ML estimates for real and hypothetical materials.

When ZrTiCu2Ge4 (P4mm) is calculated with ML-DFT-r2SCAN, the bulk modulus is 127 GPa.
When a-Si0.54Al0.3Ta0.16O1.654N0.184 is calculated with an ML model of a learned potential, the density is 3.35 g/cm³.
When La3GaO (Pm-3m) is calculated with ML-DFT-r2SCAN, the phonon-limited resistivity at 300 K is 34.4 μΩ cm.
We ran ML-r²SCAN+U and HSE06 on Ti25WO53 (C2) and found that its electronic permittivity is 5.50.
When Cs2KSbF6 (Cmmm) is calculated with ML-r²SCAN+U and HSE06, the static dielectric constant is 9.5.
We ran ML-DFT-r2SCAN on a neutral oxygen vacancy in BV3O9 (Pmc21) (O-rich) and found that its formation energy is 1.93 eV.
We ran ML-DFT-r2SCAN on Au7Ga (Fm-3m) and found that its formation energy is -0.01 eV/atom.
When Ca2Au6Sn3 (P-62m) is calculated with ML-r²SCAN, quasi-harmonic to first order, the mean linear thermal expansion at 300 K by r2SCAN is 18.4 10⁻⁶/K.